Properties predicted by machine learning (not simulated directly):

- MgRhGe (No. 139): ML-r²SCAN, quasi-harmonic to first order r²SCAN orientation-averaged coefficient of linear thermal expansion at 300 K 13 10⁻⁶/K
- DyAgSe2 (No. 15): ML-r²SCAN, quasi-harmonic to first order r²SCAN orientation-averaged coefficient of linear thermal expansion at 300 K 16 10⁻⁶/K
- LaIn3S6 (P21/m): ML-r²SCAN+rVV10, quasi-harmonic to first order r²SCAN orientation-averaged coefficient of linear thermal expansion at 300 K 11 10⁻⁶/K
- Ba16Pd4N3O (No. 12): ML-r²SCAN, quasi-harmonic to first order r²SCAN orientation-averaged coefficient of linear thermal expansion at 300 K 17 10⁻⁶/K
- Mg2CdS3 (No. 9): ML-r²SCAN+rVV10, quasi-harmonic to first order r²SCAN orientation-averaged coefficient of linear thermal expansion at 300 K 4 10⁻⁶/K
- Zr14V3B2N13 (No. 166): ML-r²SCAN, quasi-harmonic to first order r²SCAN orientation-averaged coefficient of linear thermal expansion at 300 K 7 10⁻⁶/K
- Mg3PtAg2 (P4/mmm): ML-r²SCAN, quasi-harmonic to first order r²SCAN orientation-averaged coefficient of linear thermal expansion at 300 K 18 10⁻⁶/K
- YPtZn11 (C2/m): ML-r²SCAN, quasi-harmonic to first order r²SCAN orientation-averaged coefficient of linear thermal expansion at 300 K 18 10⁻⁶/K
- Zr2AgSn2B4Ir6 (No. 229): ML-r²SCAN, quasi-harmonic to first order r²SCAN orientation-averaged coefficient of linear thermal expansion at 300 K 9 10⁻⁶/K
- ordered HfSn0.125Si0.875 (No. 129): ML-r²SCAN, quasi-harmonic to first order r²SCAN orientation-averaged coefficient of linear thermal expansion at 300 K 8 10⁻⁶/K
- Ti7VC8 (Fm-3m): ML-r2SCAN average linear thermal expansion coefficient at 300 K 6 10⁻⁶/K
- KLaW2O8 (potassium lanthanum tungstate) (No. 82): ML-r2SCAN average linear thermal expansion coefficient at 300 K 12 10⁻⁶/K
- K6Na2Ni3TeAs16 (No. 115): ML-r²SCAN+rVV10, quasi-harmonic to first order r²SCAN orientation-averaged coefficient of linear thermal expansion at 300 K 21 10⁻⁶/K
- Y2Cu3Tc2AuO9 (Pca21): ML-r2SCAN average linear thermal expansion coefficient at 300 K 5 10⁻⁶/K
- Ba3Sn4 (No. 136): ML-r2SCAN average linear thermal expansion coefficient at 300 K 16 10⁻⁶/K
- LaNi4Au8 (No. 139): ML-r²SCAN, quasi-harmonic to first order r²SCAN orientation-averaged coefficient of linear thermal expansion at 300 K 15 10⁻⁶/K
- YScGa2O6 (No. 31): ML-r²SCAN, quasi-harmonic to first order r²SCAN orientation-averaged coefficient of linear thermal expansion at 300 K 8 10⁻⁶/K
- Y5PdAl4 (No. 123): ML-r²SCAN, quasi-harmonic to first order r²SCAN orientation-averaged coefficient of linear thermal expansion at 300 K 12 10⁻⁶/K
- Mg14Sn3Mo12S12O30 (No. 74): ML-r2SCAN average linear thermal expansion coefficient at 300 K 5 10⁻⁶/K
- Al2Fe10SiPt6 (No. 123): ML-r²SCAN, quasi-harmonic to first order r²SCAN orientation-averaged coefficient of linear thermal expansion at 300 K 11 10⁻⁶/K
- Lu2Se (No. 194): ML-r²SCAN+rVV10, quasi-harmonic to first order r²SCAN orientation-averaged coefficient of linear thermal expansion at 300 K 11 10⁻⁶/K
- NaAlO2 (sodium aluminate) (No. 122): ML-r²SCAN, quasi-harmonic to first order r²SCAN orientation-averaged coefficient of linear thermal expansion at 300 K 9 10⁻⁶/K
- ScTiZnInN4 (No. 26): ML-r2SCAN average linear thermal expansion coefficient at 300 K 4 10⁻⁶/K
- Li3NbO4 (lithium orthoniobate) (No. 15): ML-r2SCAN average linear thermal expansion coefficient at 300 K 20 10⁻⁶/K
- TiGe (No. 62): ML-r²SCAN, quasi-harmonic to first order r²SCAN orientation-averaged coefficient of linear thermal expansion at 300 K 10 10⁻⁶/K
- YInO3 (yttrium indium oxide) (No. 62): ML-r²SCAN, quasi-harmonic to first order r²SCAN orientation-averaged coefficient of linear thermal expansion at 300 K 9 10⁻⁶/K
- La6Co2GeN2 (No. 1): ML-r2SCAN average linear thermal expansion coefficient at 300 K 10 10⁻⁶/K
- SrPdIn3 (No. 107): ML-r2SCAN average linear thermal expansion coefficient at 300 K 16 10⁻⁶/K
- DySi3O (No. 11): ML-r²SCAN, quasi-harmonic to first order r²SCAN orientation-averaged coefficient of linear thermal expansion at 300 K 6 10⁻⁶/K
- LaPdTe (No. 216): ML-r²SCAN, quasi-harmonic to first order r²SCAN orientation-averaged coefficient of linear thermal expansion at 300 K 16 10⁻⁶/K
- ScAlSi2N2O4 (No. 185): ML-r2SCAN average linear thermal expansion coefficient at 300 K 3 10⁻⁶/K
- SrCaNi3 (No. 156): ML-r²SCAN, quasi-harmonic to first order r²SCAN orientation-averaged coefficient of linear thermal expansion at 300 K 14 10⁻⁶/K